Machine-learning estimates, not calculations

Compound & Symmetry & System & Method & Result \\
\hline
monoclinic HfO2 & - & K_Hf-Sr_Hf complex & ML-predicted HSE06 & energy lowering upon pairing, K_Hf(-3) + Sr_Hf(-2) → K_Hf–Sr_Hf(-5) -0.85 eV \\
HfZrO4 & Pc & vacant Hf site and a single Lu atom replacing Hf on neighbouring sites, an ordered alloy & estimated HSE06 & stabilization energy of the pair in Lu_Hf(-1) + v_Hf(-1) → Lu_Hf–v_Hf(-2) 0.05 eV \\
diamond-cubic Ge & - & Be on Ge's site next to interstitial O & ML-estimated HSE06 & binding energy (positive if they attract) (Be_Ge(-2) + O_i(0) + 2 h⁺ → Be_Ge–O_i(0)) 0.5 eV \\
wurtzite GaN & - & P at a site normally held by Ga as a nearest neighbour of the Ca-on-Ga substitution & ML-estimated HSE06 & binding energy, neutral complex from neutral partners 3.65 eV \\
wurtzite AlN & - & missing N atom beside the N vacancy & ML-estimated HSE06 & energy lowering upon pairing, v_N(-1) + v_N(-1) → v_N–v_N(-2) 0.97 eV \\
bixbyite Y2O3 & - & H interstitial beside As replacing an Y atom & ML-estimated HSE06 & energy lowering upon pairing, As_Y(-2) + H_i(-1) → As_Y–H_i(-3) 0.44 eV \\
rock-salt MgO & - & extra, interstitial Ni atom beside As on the Mg site & ML-HSE06 & binding energy (positive if they attract) (Fermi level at the conduction band's bottom) 1.88 eV \\
bixbyite Sc2O3 & - & single Cd atom replacing Sc and a single Be atom replacing Sc on neighbouring sites & estimated HSE06 & binding energy of the complex formed via Be_Sc(+1) + Cd_Sc(0) → Be_Sc–Cd_Sc(+1) 0.94 eV \\
diamond cubic Si & Fd-3m & nearest-neighbor pair of interstitial Cr and As at a Si site & ML-HSE06 & binding energy for E_F pinned at mid-gap -0.41 eV \\
quartz-type GeO2 & - & interstitial H as a nearest neighbour of Li on the Ge sublattice & ML-HSE06 & Fermi-level-dependent binding energy at the conduction band's bottom 2.16 eV \\
zinc-blende InP & - & complex of Nb in place of one In atom and P in place of one In atom & estimated HSE06 & fixed-charge binding energy (q = 0) 0.48 eV \\
bixbyite In2O3 & Ia-3 & Br in place of one O atom beside a Be_In substitution & ML-HSE06 & binding energy (positive if they attract) (Fermi level at the conduction band's bottom) 1.43 eV \\
wurtzite ZnO & - & interstitial C next to interstitial Cr & estimated HSE06 & reaction energy gain for C_i(0) + Cr_i(0) → C_i–Cr_i(0) 1.05 eV \\
sinoite (Si2N2O) & - & Lu on Si's site next to a vacancy of N & surrogate HSE06 & binding energy (positive if they attract) (between neutral defects) 4.48 eV \\
zinc-blende AlAs & - & 1NN complex of the Fe interstitial with the Cu_i defect & surrogate HSE06 & energy lowering upon pairing, Cu_i(-1) + Fe_i(0) → Cu_i–Fe_i(-1) 0.49 eV \\
m-ZrO2 & - & Sc at a Zr site paired with Zn in place of one Zr atom & ML-estimated HSE06 & binding energy for Sc_Zr(0) + Zn_Zr(+1) → Sc_Zr–Zn_Zr(+1) 0.82 eV \\
β-Ga2O3 & C2/m & C on Ga's site next to interstitial Ni & surrogate HSE06 & binding energy evaluated at the host's own trapped hole's level 0.1 eV \\
alpha-Al2O3 & - & Te_O-Fe_i pair & ML-estimated HSE06 & binding energy evaluated at mid-gap 0.47 eV \\
hexagonal La2O3 & - & Si_La substitution beside a Si_La substitution & estimated HSE06 & reaction energy gain for Si_La(+1) + Si_La(+1) → Si_La–Si_La(+2) 0.33 eV \\
bulk 2H-WS2 & - & Al_W-Hf_W complex & ML-estimated HSE06 & energy lowering upon pairing, Al_W(-1) + Hf_W(-1) → Al_W–Hf_W(-2) -0.04 eV \\
SiGe, ordered as zinc blende (the real alloy is random) & - & S_Si-V_Ge complex & surrogate HSE06 & fixed-charge binding energy (q = -1) 2.53 eV \\
β-Si3N4 & - & In_Si-V_N complex & ML-HSE06 & binding energy for all-neutral constituents 4.76 eV \\
fluorite CaF2 & - & As at a Ca site paired with a V_F vacancy & surrogate HSE06 & binding energy with the Fermi level at the conduction band's bottom 1.73 eV \\
3C-SiC & F-43m & complex of substitutional Be on the Si sublattice and N substituting for C & ML-estimated HSE06 & binding energy (positive if they attract) (Be_Si(-1) + N_C(+1) → Be_Si–N_C(0)) 1.17 eV \\
tetragonal SrTiO3 & - & nearest-neighbor pair of germanium at a titanium site and substitutional aluminum on the strontium sublattice & ML-HSE06 & binding energy (positive if they attract) (Al_Sr(+1) + Ge_Ti(0) → Al_Sr–Ge_Ti(+1)) -0.06 eV \\
bulk 2H-MoS2 & - & Al_Mo-Re_Mo pair & ML-HSE06 & binding energy of the complex formed via Al_Mo(-3) + Re_Mo(+1) → Al_Mo–Re_Mo(-2) 1.17 eV \\
cuprite (Cu2O) & - & As atom occupying an O site next to a Ge atom occupying a Cu site & surrogate HSE06 & binding energy (Fermi level at the valence band's top) 0.41 eV \\
zinc-blende CdTe & F-43m & niobium replacing a cadmium atom next to tin in place of one cadmium atom & ML-predicted HSE06 & binding energy of the complex formed via Nb_Cd(+1) + Sn_Cd(+2) → Nb_Cd–Sn_Cd(+3) -0.39 eV \\
rutile SnO2 & - & Ge_Sn-Cr_i pair & ML-predicted HSE06 & binding energy (positive if they attract) (Ge_Sn(0) + Cr_i(+1) → Ge_Sn–Cr_i(+1)) 0.4 eV \\
α-quartz SiO2 & - & complex of a single O interstitial and an extra Be atom between lattice sites at nearest-neighbour separation & ML-HSE06 & binding energy for Be_i(0) + O_i(-2) → Be_i–O_i(-2) 0.87 eV \\
wurtzite BeO & P63mc & substitutional Ga on the Be sublattice paired with a C atom at an interstitial site & estimated HSE06 & fixed-charge binding energy for Ga_Be(+1) + C_i(+2) → Ga_Be–C_i(+3) -1.38 eV \\
diamond (C) & - & nearest-neighbor pair of a lithium interstitial and aluminum on the carbon site & ML-estimated HSE06 & binding energy (positive if they attract) (Al_C(0) + Li_i(+1) → Al_C–Li_i(+1)) 1.33 eV \\